# Approximate values from a learned model for real and hypothetical materials (not first-principles results)

Within ML-HSE06, Al₂AsP (space group P4̄m2) is found to have a clamped-ion dielectric permittivity ε(∞) of 7.6.

amorphous Ni44P34N22 was studied in ML-r2SCAN (remark: a learned potential made the glass; the modulus is about 15% above a fully relaxed glass's), where its modulus of elasticity equals 115 GPa.

Within ML-r2SCAN, the (001) surface plane of BaLaMgNbO₆ (space group Pc) is found to have a surface energy of 1.2 J/m2.

Li10ZnHg3P10 (space group P-43m) was studied in ML-r²SCAN+rVV10 (remark: without LO-TO splitting), where its highest-frequency Γ mode without LO–TO splitting equals 469 1/cm.

amorphous Ge20As25S51Se4 was studied in ML-r²SCAN+D3 (remark: a learned potential made the glass), where its E_form equals -0.2 eV/atom.

the Ga₀.₃₇₅In₀.₆₂₅As/Ge₀.₀₃₁₂₅Si₀.₉₆₈₇₅ heterojunction on Si₀.₀₃Ge₀.₉₇(001) was studied in ML-HSE06 with spin–orbit coupling (remark: this method failed a lab check), where its VBM of In₀.₆₂₅Ga₀.₃₇₅As relative to Si₀.₉₆₈₇₅Ge₀.₀₃₁₂₅ equals 0.3 eV.

Within ML-BEEF-vdW, on RPBE's structures, the (001) surface of Al4CO5 (space group C2/m) is found to have an energy of adsorption Ead of hydrogen at the BEEF-vdW level of -0.2 eV.

P6₃/mmc InSe(0001) covered by Pnma CaH₂(001) was studied in ML-r²SCAN+rVV10 with HSE06 band edges, where its VBM of CaH₂ relative to InSe equals 0.4 eV.

the SrSn₀.₇₅Zr₀.₂₅O₃/PbTiO₃ heterojunction on BiAl₀.₇₅Sc₀.₂₅O₃(001) was studied in an ML model of a dielectric-dependent hybrid with spin–orbit coupling (remark: this method failed a lab check), where its CBM of PbTiO₃ relative to SrZr₀.₂₅Sn₀.₇₅O₃ equals -1.6 eV.

the β-In₀.₅Al₀.₅GaO₃/β-Ga₁.₅In₀.₅O₃ heterojunction on β-Ga₂O₃(001) was studied in an ML model of a dielectric-dependent hybrid with spin–orbit coupling (remark: this method failed a lab check), where its VBM of β-Al₀.₅In₀.₅GaO₃ relative to β-In₀.₅Ga₁.₅O₃ equals 0.1 eV.

SiO₂–La₂O₃–SrO glass (72.5 mol% SiO₂, 9.9 mol% La₂O₃, 17.6 mol% SrO) was studied in ML-HSE06 (remark: a learned potential made the glass), where its predicted bandgap with tail states equals 5.7 eV.

Within ML-PBEsol, the (100) surface of HgBeS2 (space group Pna21) is found to have a surface energy of 0.4 J/m2.

Zn migration by the interstitial mechanism in ZnTe (space group F-43m) (charge: 2, path: the easiest) was studied in ML-HSE06 on a learned potential's paths, where its E_mig equals 0.4 eV.

Within ML-r2SCAN, BaGa₂RhZn (space group Amm2) is found to have a K0 of 64 GPa.

Within ML-r2SCAN, a dilute Cu dopant in fcc aluminum is found to have an enthalpy of dissolution of the solute from its elemental form of -0.1 eV.

Within ML-r2SCAN, sodium niobate (space group Pnma) (T = 300 K) is found to have an isotope-pure lattice thermal conductivity (LTC) of 3 W/m·K.

Within ML-r2SCAN, Sr2NbO4Cl (space group Pbcm) is found to have an ε∞ (r2SCAN) of 3.2.

amorphous Zr58Y21Ti21 was studied in ML-r2SCAN (remark: a learned potential made the glass), where its mass density ρm equals 5.7 g/cm3.

Mg4Fe2Co13BiAu3 (space group Cmmm) was studied in ML-r2SCAN, where its bare plasma frequency ωpl equals 4.1 eV.

R3̄c Al₂O₃(011̄2) covered by Pnma SnS(100), lattice match 2 was studied in ML-r²SCAN+rVV10 with HSE06 band edges, where its VBM of SnS relative to Al₂O₃ equals 3.5 eV.

Oxygen vacancy (Vac_{O}) diffusion in magnesium peroxide (space group P3̄m1) (ion charge: -2, path: the easiest) was studied in ML-HSE06 on a learned potential's paths, where its E_mig equals 1.2 eV.

amorphous Al33Si32Ti18B17 oxide was studied in ML-r2SCAN (remark: a learned potential made the glass), where its εs equals 6.7.

Ag(001) in contact with YOF(0001) (rhombohedral oxyfluoride type) was studied in ML-r²SCAN+rVV10 with HSE06 band edges, where its n-type Schottky barrier height equals 2.9 eV.

Ag₃La₃Rh (space group Imm2) was studied in ML-r2SCAN, where its predicted Eg equals 0.0 eV.